Surrogate-model predictions

tetragonal AgInS2(101) on a cubic BaSnO3(110) substrate | ML-predicted r²SCAN+rVV10 | ideal work of separation (W_sep) 1.03 J/m²
monoclinic Ta2Se3(10-1) on a cubic NaF(100) substrate | ML-predicted r²SCAN+rVV10 (remark: this method failed a lab check: work of separation) | ideal work of separation (W_sep) 0.27 J/m²
Sb(0001) in contact with MoN-ended MoN(11−20) | ML-predicted r²SCAN+rVV10 (remark: this method has passed no lab check, and failed one on pairs that react) | separation work 1.31 J/m²
R-3m LiPb(10-11) on Fd-3m Gd2Ti2O7(100) | ML-predicted r²SCAN+rVV10 (remark: this method failed a lab check: work of separation) | ideal work of separation (W_sep) 1.53 J/m²